Machine-learning estimates for known or invented materials (not calculations):

Calculations on lithium metaborate dihydrate (LiB(OH)4) (Pbca, orthorhombic) with ML-r²SCAN yield a hole mass of 12.9 m_e.

Calculations on K3Na2Sr3Hf3Ta5N16 (Cm, monoclinic) with ML-r²SCAN yield a hole mass of 1.04 m_e.

With ML-r²SCAN, we obtain for Fr7K2IF10 (Cmmm, orthorhombic) a hole mass of 5.8 m_e.

With ML-HSE06 + SOC, we obtain for FeSc2Te4 (C2/m, monoclinic) a hole mass of 0.50 m_e.

Calculations on Na2Tm2US6 (C2/m, monoclinic) with ML-r²SCAN yield a hole mass of 17.8 m_e.

Calculations on Zn2Re3GeF18 (P-1, triclinic) with ML-r²SCAN yield a hole mass of 25.6 m_e.

With ML-r2SCAN+U+rVV10, we obtain for La4Tb4CoH16O12 (P-1, triclinic) a hole mass of 8.6 m_e.

Calculations on Tl3GeTe3 (C2/m, monoclinic) with ML-r²SCAN yield a hole mass of 0.47 m_e.

With ML-r2SCAN+rVV10, we obtain for C5H5GaBrNO2 (P2_1/c, monoclinic) a hole mass of 6.8 m_e.

Calculations on La4In4O10NF (Pm, monoclinic) with ML-r²SCAN yield a hole mass of 1.52 m_e.

Calculations on Ga8H7AgBrN3 (P-1, triclinic) with ML-r2SCAN+rVV10 yield a hole mass of 1.80 m_e.

With ML-r2SCAN+rVV10, we obtain for BaLi2I4Cl2 (P-1, triclinic) a hole mass of 1.42 m_e.

With ML-r²SCAN, we obtain for LiY4Ti3Br3O11 (Pm, monoclinic) a hole mass of 2.02 m_e.

With ML-r2SCAN+U, we obtain for MgInSiO4 (C2/m, monoclinic) a hole mass of 3.5 m_e.

Calculations on KReH2Cl8 (P-1, triclinic) with ML-r2SCAN+rVV10 yield a hole mass of 6.1 m_e.

Calculations on Mg2NiWO6 (P2_1/c, monoclinic) with ML-r2SCAN+U yield a hole mass of 4.2 m_e.

Calculations on Na2CaIrF12 (I4/m, tetragonal) with ML-r²SCAN yield a hole mass of 18.7 m_e.

Calculations on Sr5Ca10Ta12O45 (P-3c1, trigonal) with ML-r²SCAN yield a hole mass of 5.7 m_e.

With ML-r2SCAN+U+rVV10, we obtain for C10H24CoCl2O16S2 (P-1, triclinic) a hole mass of 12.7 m_e.

Calculations on TlBiZr2Se6 (R-3, rhombohedral) with ML-r2SCAN, without spin-orbit coupling, averaged at 300 K, over all directions yield a mean hole mass of 0.54 mₑ.

Calculations on LaMg4BeAgSe7 (P4/nmm, tetragonal) with ML-r²SCAN yield a hole mass of 0.75 m_e.

With ML-r²SCAN, we obtain for BGa2CrS6 (C2/c, monoclinic) a hole mass of 1.51 m_e.

Calculations on Zn3Mo2O9 (P-1, triclinic) with ML-r²SCAN yield a hole mass of 5.0 m_e.

With ML-r²SCAN, we obtain for RbV3O8 (P-62m, hexagonal) a hole mass of 4.7 m_e.